monolayer SnO on a NiSi₂(111) electrode by ML-r²SCAN+rVV10 with HSE06 band edges (remark: this method failed a lab check) → Schottky barrier Φn 1.65 eV
monolayer BiOCl on a TiTe₂ electrode by ML-r²SCAN+rVV10 with HSE06 band edges (remark: this method failed a lab check) → Schottky barrier Φn 0.31 eV
monolayer WSi₂N₄ on a graphite electrode by ML-r²SCAN+rVV10 with HSE06 band edges (remark: this method failed a lab check) → Schottky barrier Φn 1.62 eV
monolayer phosphorene on an IrTe₂ electrode by ML-r²SCAN+rVV10 with HSE06 band edges (remark: this method failed a lab check) → Schottky barrier Φn 1.07 eV
monolayer WSSe (S side down) on Al(110) by ML-r²SCAN+rVV10 with HSE06 band edges (remark: this method failed a lab check) → Schottky barrier Φn 0.31 eV
monolayer MoTe₂ on a ZrSiS electrode by ML-r²SCAN+rVV10 with HSE06 band edges (remark: this method failed a lab check) → Schottky barrier Φn 1.06 eV
monolayer WSi₂N₄ on a TiTe₂ electrode by ML-r²SCAN+rVV10 with HSE06 band edges (remark: this method failed a lab check) → Schottky barrier Φn 2.00 eV
monolayer BiOI on an Ir(100) electrode by ML-r²SCAN+rVV10 with HSE06 band edges (remark: this method failed a lab check) → Schottky barrier Φn -0.34 eV
monolayer MoTe₂ on a VS₂ electrode by ML-r²SCAN+rVV10 with HSE06 band edges (remark: this method failed a lab check) → Schottky barrier Φn 1.30 eV
monolayer SnO on a Mo(110) electrode by ML-r²SCAN+rVV10 with HSE06 band edges (remark: this method failed a lab check) → Schottky barrier Φn 1.77 eV
monolayer ZrS₃ on a HfSiS electrode by ML-r²SCAN+rVV10 with HSE06 band edges (remark: this method failed a lab check) → Schottky barrier Φn 0.19 eV
monolayer SnS on a Ti₃C₂Cl₂ electrode by ML-r²SCAN+rVV10 with HSE06 band edges (remark: this method failed a lab check) → Schottky barrier Φn 1.63 eV
monolayer SnO on a Pt(110) electrode by ML-r²SCAN+rVV10 with HSE06 band edges (remark: this method failed a lab check) → Schottky barrier Φn 2.16 eV
monolayer phosphorene on an In(001) electrode by ML-r²SCAN+rVV10 with HSE06 band edges (remark: this method failed a lab check) → Schottky barrier Φn 0.35 eV
monolayer WSe2 on Ga(010) by ML-r²SCAN+rVV10 with HSE06 band edges (remark: this method failed a lab check) → Schottky barrier Φn 0.83 eV
monolayer PdS₂ on a NbC(100) electrode by ML-r²SCAN+rVV10 with HSE06 band edges (remark: this method failed a lab check) → Schottky barrier Φn 0.56 eV
monolayer PtS₂ on an As(0001) electrode by ML-r²SCAN+rVV10 with HSE06 band edges (remark: this method failed a lab check) → Schottky barrier Φn 0.43 eV
monolayer SnS on a Ni(100) electrode by ML-r²SCAN+rVV10 with HSE06 band edges (remark: this method failed a lab check) → Schottky barrier Φn 0.69 eV
monolayer arsenene on a Sn(101) electrode by ML-r²SCAN+rVV10 with HSE06 band edges (remark: this method failed a lab check) → Schottky barrier Φn 0.70 eV
monolayer GaS on a Mg(0001) electrode by ML-r²SCAN+rVV10 with HSE06 band edges (remark: this method failed a lab check) → Schottky barrier Φn 0.44 eV
monolayer WS₂ on a Cd(10-10) electrode by ML-r²SCAN+rVV10 with HSE06 band edges (remark: this method failed a lab check) → Schottky barrier Φn 0.49 eV
monolayer Sb2Te3 on TiN(110) by ML-r²SCAN+rVV10 with HSE06 band edges (remark: this method failed a lab check) → Schottky barrier Φn -0.36 eV
monolayer α-In₂Se₃ (tetrahedral In down) on a Hf(0001) electrode by ML-r²SCAN+rVV10 with HSE06 band edges (remark: this method failed a lab check) → Schottky barrier Φn 0.55 eV